Crystal  Theory  Remark  Electron barrier from the first layer into the second [eV]
GaAs$_{0.9375}$P$_{0.0625}$/GaAs$_{0.0625}$Sb$_{0.9375}$ on In$_{0.5625}$Al$_{0.4375}$Sb(001)  ML-HSE06 with spin–orbit coupling  this method failed a lab check  0.66
Si$_{0.5}$Ge$_{0.5}$/Si$_{0.78125}$Ge$_{0.21875}$ on GaAs(110)  ML-HSE06 with spin–orbit coupling  this method failed a lab check  -0.19
CdS0.4375Se0.4375Te0.125/In0.8125Al0.1875P0.625Sb0.375 on InAs(110)  ML-HSE06 with spin–orbit coupling  this method failed a lab check  0.30
In$_{0.375}$Al$_{0.125}$Ga$_{0.5}$As$_{0.9375}$P$_{0.0625}$/GaP$_{0.25}$Sb$_{0.75}$ on InP(001)  ML-HSE06 with spin–orbit coupling  this method failed a lab check  0.54
In$_{0.8125}$Al$_{0.1875}$P$_{0.8125}$Sb$_{0.1875}$/aluminum arsenide on GaAs(001)  ML-HSE06 with spin–orbit coupling  this method failed a lab check  0.11
InAs0.0625P0.9375/In0.4375Ga0.5625Sb on GaSb(001)  ML-HSE06 with spin–orbit coupling  this method failed a lab check  0.37
In0.0625Ga0.9375N/In0.125Al0.875N on Mg0.3125Zn0.6875O(0001)  ML-HSE06 with spin–orbit coupling  this method failed a lab check  0.82
Zn$_{0.5625}$Cd$_{0.4375}$Se/Cd$_{0.6875}$Mg$_{0.3125}$S on Zn$_{0.625}$Cd$_{0.375}$Se(001)  ML-HSE06 with spin–orbit coupling  this method failed a lab check  0.09
In0.0625Al0.9375As/Si0.96875Sn0.03125 on Si0.3125Ge0.6875(001)  ML-HSE06 with spin–orbit coupling  this method failed a lab check  -0.53
AlAs$_{0.625}$Sb$_{0.375}$/gallium antimonide on In$_{0.0625}$Al$_{0.9375}$Sb(001)  ML-HSE06 with spin–orbit coupling  this method failed a lab check  -0.04
Ge/InAs0.5625P0.4375 on GaAs(001)  ML-HSE06 with spin–orbit coupling  this method failed a lab check  -0.32
In$_{0.625}$Ga$_{0.375}$As/Hg$_{0.1875}$Zn$_{0.125}$Cd$_{0.25}$Mg$_{0.4375}$S$_{0.75}$Se$_{0.25}$ on In$_{0.875}$Al$_{0.125}$As(001)  ML-HSE06 with spin–orbit coupling  this method failed a lab check  0.52
ZnS$_{0.1875}$Se$_{0.8125}$/Al$_{0.6875}$Ga$_{0.3125}$As$_{0.75}$Sb$_{0.25}$ on Hg$_{0.125}$Zn$_{0.875}$S(001)  ML-HSE06 with spin–orbit coupling  this method failed a lab check  -0.20
In$_{0.25}$Ga$_{0.75}$As/In$_{0.1875}$Al$_{0.8125}$As$_{0.5625}$Sb$_{0.4375}$ on InP(001)  ML-HSE06 with spin–orbit coupling  this method failed a lab check  0.89
In$_{0.1875}$Ga$_{0.8125}$As/gallium arsenide on InP(001)  ML-HSE06 with spin–orbit coupling  this method failed a lab check  0.14
ZnS$_{0.3125}$Se$_{0.6875}$/Zn$_{0.25}$Cd$_{0.1875}$Mg$_{0.5625}$S on Cd$_{0.4375}$Mg$_{0.5625}$S(001)  ML-HSE06 with spin–orbit coupling  this method failed a lab check  0.15
InAs$_{0.6875}$P$_{0.3125}$/Al$_{0.25}$Ga$_{0.75}$Sb on GaSb(001)  ML-HSE06 with spin–orbit coupling  this method failed a lab check  0.96
In$_{0.6875}$Al$_{0.125}$Ga$_{0.1875}$As/MgS$_{0.8125}$Se$_{0.1875}$ on InSb(001)  ML-HSE06 with spin–orbit coupling  this method failed a lab check  1.22
gallium arsenide/In$_{0.875}$Al$_{0.125}$P on InP(001)  ML-HSE06 with spin–orbit coupling  this method failed a lab check  0.25
In$_{0.125}$Al$_{0.5}$Ga$_{0.375}$N/In$_{0.1875}$Al$_{0.125}$Ga$_{0.6875}$N on GaN(0001)  ML-HSE06 with spin–orbit coupling  this method failed a lab check  -0.55
Al$_{0.875}$Ga$_{0.125}$As$_{0.625}$P$_{0.375}$/Al$_{0.5625}$Ga$_{0.4375}$P on In$_{0.375}$Ga$_{0.625}$P(001)  ML-HSE06 with spin–orbit coupling  this method failed a lab check  -0.11
CdS$_{0.1875}$Se$_{0.8125}$/In$_{0.8125}$Al$_{0.1875}$As on In$_{0.375}$Al$_{0.625}$As(001)  ML-HSE06 with spin–orbit coupling  this method failed a lab check  0.19
In0.1875Ga0.8125P/Al0.4375Ga0.5625As on GaAs(110)  ML-HSE06 with spin–orbit coupling  this method failed a lab check  0.17
Al$_{0.875}$Ga$_{0.125}$As/In$_{0.6875}$Ga$_{0.3125}$P on GaAs(110)  ML-HSE06 with spin–orbit coupling  this method failed a lab check  -0.16
In$_{0.375}$Al$_{0.0625}$Ga$_{0.5625}$P/Hg$_{0.3125}$Cd$_{0.6875}$S on GaAs(001)  ML-HSE06 with spin–orbit coupling  this method failed a lab check  -1.14
MgS0.1875Se0.8125/GaAs0.75Sb0.25 on InP(110)  ML-HSE06 with spin–orbit coupling  this method failed a lab check  -0.77
Al0.375Ga0.625P/In0.1875Al0.8125As0.125P0.875 on GaAs(001)  ML-HSE06 with spin–orbit coupling  this method failed a lab check  -0.05
Zn$_{0.4375}$Cd$_{0.5625}$Se/mercury sulfide on Ge(110)  ML-HSE06 with spin–orbit coupling  this method failed a lab check  -1.04
In$_{0.375}$Al$_{0.625}$P/In$_{0.4375}$Ga$_{0.5625}$P on GaAs(110)  ML-HSE06 with spin–orbit coupling  this method failed a lab check  0.08
Hg$_{0.5}$Zn$_{0.5}$S/zinc sulfide on ZnSe$_{0.9375}$Te$_{0.0625}$(001)  ML-HSE06 with spin–orbit coupling  this method failed a lab check  1.19
AlP0.25Sb0.75/In0.625Ga0.375As0.125P0.875 on GaP(110)  ML-HSE06 with spin–orbit coupling  this method failed a lab check  0.46
Zn0.0625Cd0.9375Te/Zn0.8125Cd0.1875Te on CdTe(001)  ML-HSE06 with spin–orbit coupling  this method failed a lab check  0.27